# ML estimates for materials that may not exist (not simulated directly)

Formula  Symmetry  Method  Bulk modulus B0 [GPa]
MoFeSn  F-43m, cubic  ML-r2SCAN  177
Mg2AuZn3  Fmmm, orthorhombic  ML-r2SCAN  76
Ca3YSc8O16  Pm, monoclinic  ML-r2SCAN  168
Ru3GaSn2  Cmmm, orthorhombic  ML-r2SCAN  204
Sr2Mg2Bi3  C2/m  ML-r2SCAN+rVV10  34.8
TiPtGa3  Cm, monoclinic  ML-r2SCAN  132
Nb3ZnCuO9  P4/nnc  ML-r2SCAN  183
CaY2HfO6  R3, rhombohedral  ML-r2SCAN+U+rVV10  146
Pt2Cu2ZrS4  C222, orthorhombic  ML-r2SCAN+rVV10  94
Nb6V3GaAu2N3  P6_3mc, hexagonal  ML-r2SCAN  210
Y2Au3Cd3  R3m, rhombohedral  ML-PBEsol  93
FePt6AuSi4  P-43m, cubic  ML-r2SCAN  201